Estimated by a model fitted to DFT

pyrite-type PdAs<sub>2</sub> (110)/tetragonal GeO<sub>2</sub> (110) interface by estimated r2SCAN+rVV10 (remark: this method failed a lab check: work of separation) -> work of separation W<sub>sep</sub> 0.9 J m⁻²